Estimates, from a fitted model

ML-estimated thermal conductivity λ [W/(cm K)]
Sr1.008Mg0.984P0.004V0.001Mn0.003C2O6 is 0.0380
TeS2 is 0.0179
Mg2Ge0.85Si0.15 is 0.0401
ZnGeSb2 [I-42d] is 0.071
As2Mg2Sr is 0.058
NaGaS2 is 0.0350
KYMo2O8 is 0.0306
HfMgCu6P6O24 is 0.0286